ML-HSE06 predicts that nickel diselenide (NiSe2) (space group #148) has a predicted smallest valence-to-conduction band separation at the same k-point of 1.27 eV.
ML-r²SCAN+rVV10 predicts that a Nb(110) coating on VB(111) (CrB structure) (remark: this method failed a lab check) has a contact angle of 10 deg.
ML-r2SCAN predicts that Hf5 Ir30 O2 W3 (space group #28) has a modulus of elasticity of 458 GPa.
ML-r2SCAN predicts that Cd3 Ge6 Nd2 Pr4 (space group #127) has a universal anisotropy index A^U of 0.229.
ML-r2SCAN gives B2 C3 La3 Mg4 Ni9 (space group #166) an imaginary part of the interband dielectric function at 1.25 eV of 23.9.
ML-r2SCAN gives LaAg4In6 (space group P-6m2) a bulk modulus B of 66 GPa.
ML-r2SCAN predicts that Ag3 Al4 Mg1 Y2 (space group #115) has a 400–700 nm absorption cross section per volume of a sphere in water in the small-particle limit of 20.3 μm²/μm³.
ML-r2SCAN predicts that Cu2 Na9 Sb1 (space group #123) has a spectral reflectance R(λ) at 650 nm of 66.5 %.